Values estimated by a neural network for possibly hypothetical materials (not first-principles results)

At the ML-HSE06+SOC level, the junction between In0.6875Ga0.3125As and Al0.625Ga0.375As0.5625Sb0.4375, strained to InP (110) (remark: this method failed a lab check) shows a conduction band lineup (Al0.625Ga0.375As0.5625Sb0.4375 measured from In0.6875Ga0.3125As) of 1.04 eV. At the ML-HSE06+SOC level, GaAs0.8125P0.1875/Si0.15625Ge0.84375 on In0.25Ga0.75As(001) (remark: this method failed a lab check) shows a conduction band lineup (Si0.15625Ge0.84375 measured from GaAs0.8125P0.1875) of -0.09 eV. At the ML-HSE06+SOC level, the junction between In0.375Ga0.625As0.3125P0.6875 and AlAs0.9375P0.0625, strained to GaAs (001) (remark: this method failed a lab check) shows a conduction band lineup (AlAs0.9375P0.0625 measured from In0.375Ga0.625As0.3125P0.6875) of 0.04 eV. At the ML-HSE06+SOC level, the junction between In0.625Al0.375As and Al0.875Ga0.125Sb, strained to In0.3125Ga0.6875Sb (001) (remark: this method failed a lab check) shows a conduction band lineup (Al0.875Ga0.125Sb measured from In0.625Al0.375As) of 1.00 eV. According to ML-HSE06+SOC, the junction between Si and In0.0625Al0.9375P, strained to Si0.0625Ge0.9375 (110) (remark: this method failed a lab check) has a conduction band lineup (In0.0625Al0.9375P measured from Si) of 0.23 eV. At the ML-HSE06+SOC level, the junction between In0.4375Al0.5625As and In0.125Ga0.875As0.875P0.125, strained to GaP (001) (remark: this method failed a lab check) shows a conduction band lineup (In0.125Ga0.875As0.875P0.125 measured from In0.4375Al0.5625As) of 0.21 eV. According to ML-HSE06+SOC, the junction between In0.4375Ga0.5625Sb and Al0.1875Ga0.8125P, strained to AlSb (110) (remark: this method failed a lab check) has a conduction band lineup (Al0.1875Ga0.8125P measured from In0.4375Ga0.5625Sb) of -0.63 eV. According to ML-HSE06+SOC, the junction between Si0.28125Ge0.71875 and MgS, strained to Si0.875Ge0.125 (001) (remark: this method failed a lab check) has a conduction band lineup (MgS measured from Si0.28125Ge0.71875) of 0.37 eV. At the ML-HSE06+SOC level, the junction between AlAs and In0.5625Ga0.4375As0.625Sb0.375, strained to AlSb (001) (remark: this method failed a lab check) shows a conduction band lineup (In0.5625Ga0.4375As0.625Sb0.375 measured from AlAs) of -0.50 eV. According to ML-HSE06+SOC, the junction between Al0.25Ga0.75Sb and Al0.4375Ga0.5625As0.125Sb0.875, strained to GaSb (001) (remark: this method failed a lab check) has a conduction band lineup (Al0.4375Ga0.5625As0.125Sb0.875 measured from Al0.25Ga0.75Sb) of 0.06 eV. At the ML-HSE06+SOC level, the junction between GaAs and In0.6875Al0.125Ga0.1875As, strained to InP (001) (remark: this method failed a lab check) shows a conduction band lineup (In0.6875Al0.125Ga0.1875As measured from GaAs) of -0.18 eV. According to ML-HSE06+SOC, the junction between Mg0.25Zn0.75O and Mg0.125Cd0.125Zn0.75O, strained to Mg0.1875Zn0.8125O (0001) (remark: this method failed a lab check) has a conduction band lineup (Mg0.125Cd0.125Zn0.75O measured from Mg0.25Zn0.75O) of -0.50 eV. At the ML-HSE06+SOC level, the junction between GaAs and In0.125Al0.875As0.625P0.375, strained to GaAs (110) (remark: this method failed a lab check) shows a conduction band lineup (In0.125Al0.875As0.625P0.375 measured from GaAs) of 0.06 eV. According to ML-HSE06+SOC, GaAs0.625P0.375/Al0.625Ga0.375As0.1875P0.8125 on GaAs(110) (remark: this method failed a lab check) has a conduction band lineup (Al0.625Ga0.375As0.1875P0.8125 measured from GaAs0.625P0.375) of -0.08 eV. According to ML-HSE06+SOC, Al0.5Ga0.5As/In0.1875Al0.8125As0.5P0.5 on GaAs(001) (remark: this method failed a lab check) has a conduction band lineup (In0.1875Al0.8125As0.5P0.5 measured from Al0.5Ga0.5As) of -0.33 eV. According to ML-HSE06+SOC, the junction between In0.375Al0.5Ga0.125N and Al0.375Ga0.625N, strained to ZnO (0001) (remark: this method failed a lab check) has a conduction band lineup (Al0.375Ga0.625N measured from In0.375Al0.5Ga0.125N) of 0.84 eV. According to ML-HSE06+SOC, In0.375Al0.4375Ga0.1875As0.3125Sb0.6875/AlAs0.1875Sb0.8125 on InP(001) (remark: this method failed a lab check) has a conduction band lineup (AlAs0.1875Sb0.8125 measured from In0.375Al0.4375Ga0.1875As0.3125Sb0.6875) of 0.03 eV. At the ML-HSE06+SOC level, the junction between Cd0.375Mg0.625S0.0625Te0.9375 and Hg0.4375Cd0.5Mg0.0625Te, strained to Zn0.125Cd0.875Te (001) (remark: this method failed a lab check) shows a conduction band lineup (Hg0.4375Cd0.5Mg0.0625Te measured from Cd0.375Mg0.625S0.0625Te0.9375) of -0.98 eV. At the ML-HSE06+SOC level, the junction between Ge and Zn0.5625Cd0.4375S0.6875Se0.3125, strained to Si (001) (remark: this method failed a lab check) shows a conduction band lineup (Zn0.5625Cd0.4375S0.6875Se0.3125 measured from Ge) of -0.29 eV. According to ML-HSE06+SOC, the junction between In0.1875Ga0.8125As0.75P0.25 and In0.4375Al0.375Ga0.1875P, strained to GaAs (001) (remark: this method failed a lab check) has a conduction band lineup (In0.4375Al0.375Ga0.1875P measured from In0.1875Ga0.8125As0.75P0.25) of 0.22 eV. At the ML-HSE06+SOC level, the junction between Al0.25Ga0.75As0.6875P0.3125 and Si0.0625Ge0.9375, strained to Si (110) (remark: this method failed a lab check) shows a conduction band lineup (Si0.0625Ge0.9375 measured from Al0.25Ga0.75As0.6875P0.3125) of -0.22 eV. At the ML-HSE06+SOC level, the junction between CdTe and Hg0.3125Cd0.6875Te, strained to GaSb (110) (remark: this method failed a lab check) shows a conduction band lineup (Hg0.3125Cd0.6875Te measured from CdTe) of -0.34 eV. At the ML-HSE06+SOC level, the junction between Ge and Al0.25Ga0.75As0.5625P0.4375, strained to GaAs (001) (remark: this method failed a lab check) shows a conduction band lineup (Al0.25Ga0.75As0.5625P0.4375 measured from Ge) of 0.19 eV. According to ML-HSE06+SOC, the junction between In0.875Ga0.125As0.8125P0.1875 and InSb, strained to GaSb (001) (remark: this method failed a lab check) has a conduction band lineup (InSb measured from In0.875Ga0.125As0.8125P0.1875) of 0.67 eV. At the ML-HSE06+SOC level, the junction between In0.75Ga0.25As0.4375P0.5625 and In0.5Ga0.5As0.875Sb0.125, strained to InP (001) (remark: this method failed a lab check) shows a conduction band lineup (In0.5Ga0.5As0.875Sb0.125 measured from In0.75Ga0.25As0.4375P0.5625) of -0.14 eV. At the ML-HSE06+SOC level, the junction between Ge and InP, strained to GaAs (001) (remark: this method failed a lab check) shows a conduction band lineup (InP measured from Ge) of -0.08 eV. According to ML-HSE06+SOC, the junction between Hg0.3125Zn0.6875S and GaAs, strained to InP (001) (remark: this method failed a lab check) has a conduction band lineup (GaAs measured from Hg0.3125Zn0.6875S) of 0.14 eV. According to ML-HSE06+SOC, the junction between In0.4375Al0.5625As0.75Sb0.25 and In0.875Ga0.125P, strained to GaSb (110) (remark: this method failed a lab check) has a conduction band lineup (In0.875Ga0.125P measured from In0.4375Al0.5625As0.75Sb0.25) of -0.42 eV. According to ML-HSE06+SOC, the junction between In0.25Ga0.75P and AlAs, strained to GaAs (001) (remark: this method failed a lab check) has a conduction band lineup (AlAs measured from In0.25Ga0.75P) of -0.13 eV. At the ML-HSE06+SOC level, the junction between ZnSe and Zn0.5625Cd0.1875Mg0.25S0.4375Se0.125Te0.4375, strained to InP (001) (remark: this method failed a lab check) shows a conduction band lineup (Zn0.5625Cd0.1875Mg0.25S0.4375Se0.125Te0.4375 measured from ZnSe) of 0.21 eV. At the ML-HSE06+SOC level, GaP0.1875Sb0.8125/InP on InP(110) (remark: this method failed a lab check) shows a conduction band lineup (InP measured from GaP0.1875Sb0.8125) of -0.42 eV. At the ML-HSE06+SOC level, the junction between GaSb and In0.3125Al0.6875As, strained to InAs (001) (remark: this method failed a lab check) shows a conduction band lineup (In0.3125Al0.6875As measured from GaSb) of -0.10 eV.